Machine-learning estimates, not calculations

| crystal | theory | work of separation [J/m²] |
|---|---|---|
| Pnna BiNbO4(010) on P63/mmc K3As(0001) | ML-predicted r2SCAN+rVV10 | 1.46 |